Neural-network predictions for known or invented materials.

With ML-r2SCAN+rVV10, we obtain for trigonal CaAlC2 (P-31m, trigonal) a shear modulus of 75 GPa.
Calculations on the (110) surface of Sr3Sc2O7 (I4/mmm) with ML-r²SCAN yield a surface energy of 0.80 J/m².
Calculations on the amorphous Hf0.8Y0.2Al1.9/Si3Ge interface with ML-r2SCAN with hybrid band edges (remark: a learned potential made the glass; this method failed a lab check) yield an electron barrier of 1.16 eV.
Calculations on VIr on CdSe(10-10) with ML-r²SCAN yield an interface energy of 1.30 J/m².
With ML-r2SCAN with HSE06 band edges, we obtain for a Li-on-Mg substitution (Li_{Mg}) in orthorhombic MgAl2O4 (Cmcm, orthorhombic) (remark: further charges may be stable) a transition level above valence band (0/-1) of 1.52 eV.
Calculations on monoclinic Na4(H6WO6)(P4O12)·2H2O (C2/c, monoclinic) with ML-HSE06 yield an estimated band gap of 4.96 eV.
Calculations on a (010)-oriented surface of monoclinic Ag2VO(As2O7) (P2_1/c, monoclinic) (from the bulk band edges) with ML-r2SCAN+U yield an ionization energy of 6.50 eV.
Calculations on Ba4Ga2TiTeO12 (R-3m) with ML-HSEsol yield an estimated band gap of 2.91 eV.
Calculations on monoclinic Y2MgF8 (C2/m, monoclinic) with ML-r²SCAN yield a static dielectric constant of 7.9.
With ML-RPBE, we obtain for tetragonal FeCo3Lu2(110) (P4/mmm, tetragonal) a surface energy of 1.54 J/m².
With ML-r²SCAN, we obtain for Sc3Pd7Si4 (C2/m) a shear modulus of 60 GPa.
With ML-r2SCAN+rVV10, we obtain for Te/In site exchange in rhombohedral In2SbTe4 (R-3m, rhombohedral) (charge: 0) an energy to exchange two nearby atoms of 1.17 eV.
Calculations on orthorhombic Sn2Te2Se (Amm2, orthorhombic) with ML-r2SCAN+rVV10 yield a plasma frequency of 3.68 eV.
Calculations on a Cl-on-O substitution (Cl_{O}) in monoclinic Ca4LaO(BO3)3 (Cm, monoclinic) with ML-HSE06 (remark: further charges may be stable) yield a transition level above valence band (+1/0) of 5.11 eV.
Calculations on hexagonal Li6CdO4 (P6_3mc, hexagonal) with ML-r²SCAN yield a static dielectric constant of 9.1.
With ML-r²SCAN, we obtain for monoclinic Fe2HfO5 (P2_1/c, monoclinic) a formation energy of -2.43 eV per atom.